Estimates for ideal, clean interfaces

cubic Cu3Au(111) on a rhombohedral YOF(0001) substrate | estimated r2SCAN+rVV10 (remark: this method failed a lab check: work of separation) | work of separation per unit area 0.39 J/m^2
orthorhombic FeAl3Si2(100) on a tetragonal CrO2(110) substrate | estimated r2SCAN+rVV10 | work of separation per unit area 2.29 J/m^2
hexagonal YB2(10-11) on a C15 LuIr2(111) substrate | estimated r2SCAN+rVV10 | work of separation per unit area 3.86 J/m^2
cubic BaMoO3(110) on a perovskite YScO3(100) substrate | estimated r2SCAN+rVV10 (remark: this method failed a lab check: work of separation) | work of separation per unit area 2.76 J/m^2
cubic Ir(110) on a cubic Li2AgSb(110) substrate | estimated r2SCAN+rVV10 (remark: this method failed a lab check: work of separation) | work of separation per unit area 3.17 J/m^2
hexagonal V2AlC(0001) on a CsCl-type HoHg(111) substrate | estimated r2SCAN+rVV10 | work of separation per unit area 3.16 J/m^2
Ca(111) on Al2O3(01−12) (corundum structure) | estimated r2SCAN+rVV10 (remark: this method failed a lab check: a work of adhesion's change between two substrates) | interface separation energy 1.29 J/m^2
L10 MnPt(110) on an orthorhombic LaRh(111) substrate | estimated r2SCAN+rVV10 | work of separation per unit area 2.84 J/m^2
hexagonal CrSb(0001) on a monoclinic ZrS3(001) substrate | estimated r2SCAN+rVV10 (remark: this method failed a lab check: work of separation) | work of separation per unit area 1.42 J/m^2
rock-salt TbAs(100) on a bcc V(110) substrate | estimated r2SCAN+rVV10 | work of separation per unit area 2.62 J/m^2
hexagonal La(0001) on a cubic NaCl(100) substrate | estimated r2SCAN+rVV10 (remark: this method failed a lab check: work of separation) | work of separation per unit area 0.3 J/m^2
Pm-3m Ca3BiN(110) on P4/nmm LaOF(001) | estimated r2SCAN+rVV10 | work of separation per unit area 0.86 J/m^2
R-3c LaCuO3(11-20) on Cmcm BaPd(010) | estimated r2SCAN+rVV10 | work of separation per unit area 2.12 J/m^2
orthorhombic Hf3AlN(021) on a wolframite InNbO4(010) substrate | estimated r2SCAN+rVV10 (remark: this method failed a lab check: work of separation) | work of separation per unit area 2.87 J/m^2
cubic LaSn3(110) on a cubic Ag2O(110) substrate | estimated r2SCAN+rVV10 (remark: this method failed a lab check: work of separation) | work of separation per unit area 3.31 J/m^2
CaFe2O4-type SrY2O4(001) on a cubic CuI(110) substrate | estimated r2SCAN+rVV10 | work of separation per unit area 0.54 J/m^2
cubic BAs(110) on a SiC(110) (F-43m) substrate | estimated r2SCAN+rVV10 | work of separation per unit area 2.36 J/m^2
cubic KMgF3(110) on a rhombohedral BaSiF6(11-20) substrate | estimated r2SCAN+rVV10 | work of separation per unit area 0.46 J/m^2
rhombohedral RbErO2(0001) on a cubic CdS(110) substrate | estimated r2SCAN+rVV10 | work of separation per unit area 0.3 J/m^2
rhombohedral As(0001) on a fluorite CaF2(111) substrate | estimated r2SCAN+rVV10 (remark: this method failed a lab check: work of separation) | work of separation per unit area 0.35 J/m^2
Fm-3m Pt(100) on P42/mnm NiF2(110) | estimated r2SCAN+rVV10 (remark: this method failed a lab check: work of separation) | work of separation per unit area 0.84 J/m^2
tetragonal Cu2ZnGeSe4(101) on a monoclinic HfO2(10-1) substrate | estimated r2SCAN+rVV10 | work of separation per unit area 0.86 J/m^2
P63/mmc SrIn2P2(0001) on Ibam Ba2ZnBi2(110) | estimated r2SCAN+rVV10 | work of separation per unit area 1.03 J/m^2
I4/mcm Pt3Ge(101) on P63/mmc Os(0001) | estimated r2SCAN+rVV10 | work of separation per unit area 4.45 J/m^2
AgMg(110) on top of corundum-type In2O3(01−12) | estimated r2SCAN+rVV10 (remark: this method failed a lab check: a work of adhesion's change between two substrates) | interface separation energy 1.83 J/m^2
monoclinic TaAs2(20-1) on an antifluorite Ir2P(110) substrate | estimated r2SCAN+rVV10 | work of separation per unit area 2.51 J/m^2
hexagonal Ho(0001) on an orthorhombic CsCuO(110) substrate | estimated r2SCAN+rVV10 (remark: this method failed a lab check: work of separation) | work of separation per unit area 0.85 J/m^2
Pm-3m ThRh3(110) on Pm-3m KZnF3(110) | estimated r2SCAN+rVV10 (remark: this method failed a lab check: work of separation) | work of separation per unit area 1.42 J/m^2
α-SnWO4(010) on an orthorhombic ZnGeN2(010) substrate | estimated r2SCAN+rVV10 | work of separation per unit area 1.1 J/m^2
cubic CdTe(110) on a stannite Cu2CdSnTe4(101) substrate | estimated r2SCAN+rVV10 | work of separation per unit area 0.5 J/m^2
fcc Pd(100) on a palmierite-type Ba3V2O8(0001) substrate | estimated r2SCAN+rVV10 (remark: this method failed a lab check: work of separation) | work of separation per unit area 0.6 J/m^2
fluorite ThO2(111) on a CaFe2O4-type SrY2O4(001) substrate | estimated r2SCAN+rVV10 | work of separation per unit area 1.06 J/m^2